# Values estimated by a neural network for materials that may not exist (not first-principles results)

[ML-r2SCAN+rVV10] amorphous B50Ir32Pb18 oxynitride with 20% N (remark: a learned potential made the glass): Young's modulus E = 59 GPa
[ML-HSE06] hexagonal AlSb (space group #186), Mg dopant on an Al site (remark: further charges may be stable): (0/-) CTL above the VBM = 0.04 eV
[ML-r2SCAN+rVV10] cubic Rb₂Se (space group #225), T = 300 K: lattice thermal conductivity κ_pure of isotopically pure material = 2.46 W m⁻¹ K⁻¹
[ML-r2SCAN] orthorhombic NaFe₂O₄ (space group #62), neutral O vacancy, O-rich limit: energy of formation = 1.62 eV
[ML-r2SCAN+rVV10] triclinic Cs₄Ca₂Nd₃Te₃I₈Cl₃ (space group #1): shear modulus μ = 7.5 GPa
[ML-r2SCAN] Ta4Nb3CrRu4 (space group Fm-3m): formation enthalpy = -0.29 eV/atom
[ML-r2SCAN] orthorhombic V₂SbPPd₄ (space group #71): unscreened plasma frequency = 2.20 eV
[ML-r2SCAN] solid solution of aluminum in molybdenum at a temperature of 600 K: GB segregation free energy = -0.24 eV